Predictions of a model fitted to DFT:

Ce2Mo2Bi3 in C2/m
functional: ML-r2SCAN meta-GGA
C_abs/V of a small sphere in water (700–1350 nm): 3.89 μm²/μm³